Sc₂Au₂Ga₃ (C2/m, monoclinic); ML-DFT-r2SCAN; unscreened plasma energy of free electrons 3.8 eV